A fitted model's guesses for materials that may not exist:

With ML-r2SCAN+rVV10, we obtain for a-Nb₃₄.₆O₂₂.₉N₄₂.₅ (remark: a learned potential made the glass) a dens. of 5.08 g/cm³.